These calculated values have been blurred a little, so none is exact

With approximate r2SCAN, we obtain for As_i, q = +1 in bulk 2H-WSe2 (unpaired electrons: 2) (remark: r2SCAN's barrier changed by -0.17 eV from the smaller supercell to the larger, so it may not be converged in the cell's size) a kinetic barrier to long-range diffusion (within the (0 0 1) plane) of 0.4 eV.

Calculations on Al at a Mg site next to Ti on the Mg site in B1 MgO with approximate HSE06 yield a binding energy (positive if they attract) (Fermi level at mid-gap) of -0.06 eV.

With approximate HSE06, we obtain for substitutional Ti on the Ga sublattice next to a vacancy on the Ga site in β-Ga2O3 (remark: v_Ga can rearrange into a lower defect) a defect-pair binding energy for Ti_Ga(+1) + v_Ga(0) → Ti_Ga–v_Ga(+1) of 0.05 eV.

Calculations on Hf replacing an Al atom next to a vacant Al site in rhombohedral LaAlO3 with approximate HSE06 yield a Fermi-level-dependent binding energy at the conduction band's bottom of -0.13 eV.

With approximate r2SCAN, we obtain for interstitial N diffusion in AlAs in F-43m (zinc-blende, charge 0, unpaired electrons: 1) a migration barrier (in all three dimensions) of 1.76 eV.

Calculations on vanadium hopping between interstitial positions in ordered zinc-blende SiGe in F-43m (+2 charge state, unpaired electrons: 3) with approximate HSE06 yield a migration barrier for 3D diffusion of 1.15 eV.

Calculations on a nearest-neighbor pair of a S vacancy and Ag at a Zn site in zinc-blende ZnS with approximate HSE06 yield a binding energy (positive if they attract) (Ag_Zn(-1) + v_S(+2) → Ag_Zn–v_S(+1)) of 1.63 eV.

With approximate HSE06, we obtain for H interstitial [-1] in Al2O3 (corundum) a migration energy (in all three dimensions) of 1.47 eV.

With approximate r2SCAN, we obtain for interstitial La atoms carrying total charge +3 in Y2O3 (bixbyite) a kinetic barrier to long-range diffusion (in all three dimensions) of 1.76 eV.

With approximate HSE06, we obtain for migration of interstitial Au in SrTiO3 in I4/mcm (tetragonal, charge +3) (remark: r2SCAN's barrier changed by -0.31 eV from the smaller supercell to the larger, so it may not be converged in the cell's size) a migration barrier (in all three dimensions) of 2.58 eV.

Calculations on the V_B-H_i pair in zinc-blende BAs with approximate HSE06 yield a E_B (neutral) of 2.76 eV.

Calculations on one Sc atom in place of a host Ga atom and the Li-on-Ga substitution on neighbouring sites in hexagonal GaN with approximate HSE06 yield a binding energy in the neutral charge state of 0.55 eV.

With approximate HSE06, we obtain for the nearest-neighbour configuration of W on the Hf sublattice and a single N atom replacing O in HfZrO4 in Pc (an ordered alloy) (remark: a level of N_O–W_Hf may be missing) a 0/-1 thermodynamic level (from VBM) of 4.11 eV.

Calculations on Ga on Si's site next to Te on Si's site in diamond cubic Si in Fd-3m with approximate HSE06 yield a charge-neutral pair binding energy of 2.36 eV.

Calculations on fluorine in place of one oxygen atom next to a vacancy on the oxygen site in bixbyite Sc2O3 with approximate HSE06 yield a binding energy for F_O(+1) + v_O(0) → F_O–v_O(+1) of -0.16 eV.

Calculations on C on La's site in hexagonal La2O3 with approximate HSE06 (remark: C_La(-3) can rearrange into a lower defect; C_La can rearrange into a lower defect; the host may rearrange around C_La(-4); the host may rearrange around C_La(-3)) yield a -3/-4 level relative to the VBM of 4.36 eV.

With approximate HSE06, we obtain for Si occupying one Hf site and a single O vacancy on neighbouring sites in ferroelectric orthorhombic HfO2 a binding energy (positive if they attract) (Si_Hf(-2) + v_O(-1) → Si_Hf–v_O(-3)) of 0.92 eV.

With approximate HSE06, we obtain for Li occupying one Zn site immediately neighbouring a vacancy on the Zn sublattice in wurtzite ZnO in P63mc (remark: Li_Zn probably holds its hole too weakly here) a pair binding energy at total charge -1 of 0.36 eV.

Calculations on the Be_C-V_C pair in C in Fd-3m with approximate HSE06 yield an energy released by the reaction Be_C(-2) + v_C(0) → Be_C–v_C(-2) of 3.55 eV.

With approximate HSE06, we obtain for a complex of substitutional S on the P site and Zn on the In sublattice at nearest-neighbour separation in zinc-blende InP a binding energy with pair and constituents neutral of 1.6 eV.

With approximate HSE06, we obtain for one Al atom in place of a host Si atom next to one K atom in an interstitial position in quartz (SiO2) in P3221 a fixed-charge binding energy (q = 0) of 1.14 eV.

With approximate HSE06, we obtain for the V_Zn-V_Zn complex in InGaZnO4 in P2/m (an ordered alloy) (remark: v_Zn–v_Zn(0) can rearrange into a lower defect; v_Zn–v_Zn can rearrange into a lower defect) a transition level above valence band (0/-1) of 1.58 eV.

With approximate r2SCAN, we obtain for mobile interstitial B [-1] in YF3 (orthorhombic, unpaired electrons: 2) (remark: In HSE06 the form with 0 unpaired electrons is 0.13 eV lower, and its own barrier is 1.29 eV) a migration enthalpy (within the (1 0 0) plane) of 1.23 eV.

Calculations on interstitial F and the N-on-O substitution on neighbouring sites in monoclinic ZrO2 with approximate HSE06 (remark: N_O–F_i(+6) can rearrange into a lower defect; the host may rearrange around N_O–F_i(+6); N_O–F_i(+6) may not be converged; N_O–F_i can rearrange into a lower defect; F_i(+1) can rearrange into a lower defect; F_i can rearrange into a lower defect) yield a pair binding energy (N_O(+5) + F_i(+1) → N_O–F_i(+6)) of 1.21 eV.

With approximate HSE06, we obtain for a nearest-neighbor pair of W substituting for Mo and F replacing a S atom in 2H-MoS2 a complex binding energy for total charge +1 of -0.32 eV.

Calculations on Ga migration by the vacancy mechanism in Ru in P63/mmc (hcp, on Ru's site, paired with a vacancy of Ru) with approximate r2SCAN yield a migration barrier (in all three dimensions) of 2.25 eV.

With approximate HSE06, we obtain for the Be_Al-Hf_Al complex in wurtzite AlN a stabilization energy of the pair in Be_Al(0) + Hf_Al(+1) → Be_Al–Hf_Al(+1) of 0.22 eV.

Calculations on Ge at a Si site beside C at a N site in beta-Si3N4 in P63/m with approximate HSE06 yield a transition level for 0/-1 relative to the VBM of 2.41 eV.

With approximate HSE06, we obtain for a vacant titanium site beside fluorine on the oxygen site in anatase TiO2 in I41/amd (remark: the host may rearrange around F_O–v_Ti(+2); the host may rearrange around F_O–v_Ti(+1)) a transition level above valence band (+2/+1) of 0.92 eV.

Calculations on Mg on Ga's site next to a vacancy of Ga in zinc-blende GaP with approximate HSE06 (remark: Mg_Ga–v_Ga can rearrange into a lower defect; v_Ga can rearrange into a lower defect) yield a binding energy (positive if they attract) (Mg_Ga(-1) + v_Ga(-1) → Mg_Ga–v_Ga(-2)) of 0.36 eV.

Calculations on the B_Si-V_Si pair in 4H-SiC with approximate HSE06 (remark: B_Si–v_Si(0) can rearrange into a lower defect; B_Si–v_Si can rearrange into a lower defect; v_Si can rearrange into a lower defect) yield a neutral binding energy of 1.24 eV.

With approximate HSE06, we obtain for a complex of Zn on the Sn site and a Zn atom occupying a Sn site in tetragonal rutile SnO2 (remark: the host may rearrange around Zn_Sn–Zn_Sn(-1)) a fixed-charge binding energy for Zn_Sn(-1) + Zn_Sn(0) → Zn_Sn–Zn_Sn(-1) of 1.7 eV.